Neural-network predictions for possibly hypothetical materials (not calculations):

compound; space group; system; functional; remark; charge-state transition level (0/−) referenced to the VBM [eV]
MgMoO4; C2/m; P on O's site; ML-HSE06; further charges may be stable; 3.44
TlGaTeS; Cc, No. 9; missing thallium atom (v(Tl)); ML-r²SCAN+rVV10 with HSE06 band edges; further charges may be stable; 0.06
K2MgH4; I4/mmm, No. 139; magnesium-site nickel (Ni(Mg)); ML-r²SCAN with HSE06 band edges; further charges may be stable; 3.51
orthorhombic Sc2Mo3O12; -; scandium-site iron (Fe(Sc)); ML-r²SCAN with HSE06 band edges; further charges may be stable; 3.88
InSe; C2/m; N on Se's site; ML-HSE06; further charges may be stable; 0.29
CdS2; Pa-3, No. 205; sulfur-site phosphorus (P(S)); ML-r²SCAN with HSE06 band edges; further charges may be stable; 0.37
MnBeSe2; Pna21; Ti on Be's site; ML-r²SCAN with HSE06 band edges; further charges may be stable; 3.09
WSe2; P63/mmc, No. 194; tungsten-site niobium (Nb(W)); ML-r²SCAN+rVV10 with HSE06 band edges; further charges may be stable; 0.11
Sr2Ge; P-6, No. 174; missing strontium atom (v(Sr)); ML-r²SCAN with HSE06 band edges; further charges may be stable; 0.02
Hf3TiO8; P-1, No. 2; hafnium-site niobium (Nb(Hf)); ML-HSE06; further charges may be stable; 4.06
Ba2Sc2Se5; Cmcm, No. 63; barium-site potassium (K(Ba)); ML-r²SCAN with HSE06 band edges; further charges may be stable; 0.09
Ni2Al2O5; Fmmm, No. 69; native oxygen interstitial (O(i)); ML-r²SCAN with HSE06 band edges; further charges may be stable; 2.15